Calculated results with some random noise added

{"formula": "ordered Hf₀.₅Zr₀.₅O₂", "sg": "Pc, no. 7", "case": "(Y_{Zr}–C_{O}) defect complex, atomically ordered alloy", "xc": "approximate HSE06", "binding energy (positive if they attract) (C_O(0) + Y_Zr(-1) → C_O–Y_Zr(-1)) [eV]": 0.43}
{"formula": "monoclinic hafnium oxide", "sg": "P2₁/c, no. 14", "case": "(V_{O}–N_{O}) defect complex", "xc": "approximate HSE06", "remark": "the host may rearrange around N_O–v_O(+7); N_O–v_O(+7) may not be converged; N_O(+5) may not be converged", "binding energy (positive if they attract) (N_O(+5) + v_O(+2) → N_O–v_O(+7)) [eV]": -0.88}
{"formula": "α-quartz silica", "case": "(N_{O}–N_{O}) defect complex", "xc": "approximate HSE06", "remark": "the host may rearrange around N_O–N_O(+2)", "binding energy (positive if they attract) (N_O(+1) + N_O(+1) → N_O–N_O(+2)) [eV]": 2.21}
{"formula": "alpha-alumina", "case": "(Y_{Al}–Mg_{Al}) defect complex", "xc": "approximate HSE06", "binding energy (positive if they attract) (Mg_Al(+1) + Y_Al(+1) → Mg_Al–Y_Al(+2)) [eV]": 0.27}
{"formula": "β-gallium oxide", "sg": "C2/m, no. 12", "case": "(V_{O}–Ca_{Ga}) defect complex", "xc": "approximate HSE06", "binding energy (positive if they attract) (Ca_Ga(-1) + v_O(0) → Ca_Ga–v_O(-1)) [eV]": 0.9}
{"formula": "CuAu-I ordered In₀.₅Ga₀.₅As", "sg": "P-4m2, no. 115", "case": "(Sn_{In}–Sn_{In}) defect complex, atomically ordered alloy", "xc": "approximate HSE06", "remark": "Sn_In–Sn_In(+2) can rearrange into a lower defect", "binding energy (positive if they attract) (between neutral defects) [eV]": -0.35}
{"formula": "ZB gallium arsenide", "case": "(Zn_{Ga}–Mg_{Ga}) defect complex", "xc": "approximate HSE06", "binding energy (positive if they attract) (Mg_Ga(-1) + Zn_Ga(-1) → Mg_Ga–Zn_Ga(-2)) [eV]": -0.5}
{"formula": "hexagonal gallium nitride", "case": "(V_{N}–Al_{Ga}) defect complex", "xc": "approximate HSE06", "binding energy (positive if they attract) (between neutral defects) [eV]": -1.26}